Properties predicted by machine learning for real and hypothetical materials:

ML-r²SCAN with HSE06 band edges gives S on the F site in barium fluorosilicate in R-3m (remark: further charges may be stable) a transition level above valence band (0/-1) of 5.39 eV.
ML-DFT-r2SCAN predicts that VDy2GeSeS in P4mm has a resistivity at 300 K of 40.9 μΩ cm.
ML-DFT-r2SCAN predicts that Al4Ni3Ge3 in Im-3m has an energy of formation of -0.23 eV per atom.
ML-r²SCAN+rVV10 with HSE06 band edges gives Fd-3m LaMg2(110) on P42/mnm MgF2(100) (remark: this method failed a lab check) an electron barrier of 1.82 eV.
ML-r²SCAN+rVV10 gives monolayer α-In2Se3 (tetrahedral In down) on Mo(111) a unrelaxed work of separation of 4.82 J/m².
ML-r²SCAN with HSE06 band edges gives TaRh3 on a Si(111) substrate (remark: this method failed a lab check) an electron barrier of 0.64 eV.
ML-DFT-r2SCAN predicts that Si27.6Ga6.9O65.5 glass (remark: a learned potential made the glass) has a static dielectric constant of 4.58.
ML-r²SCAN+rVV10 gives Zn17.2Si13.7Sn8.2O60.9 glass (remark: a learned potential made the glass) a Young's modulus of 89 GPa.
ML-DFT-r2SCAN predicts that InBa3As3 in Pnma has a bulk modulus of 34.2 GPa.
ML-DFT-r2SCAN gives the (101) facet of SnZrO4 in P2_12_12 a surface energy of 1.49 J/m².
ML-DFT-r2SCAN predicts that Zr2Cu3In in P63/mmc has a bulk modulus of 126 GPa.
ML-DFT-r2SCAN gives P and U on each other's sites in UFe2P2 in I4/mmm (charge: 0) an energy to exchange two nearby atoms of 5.25 eV.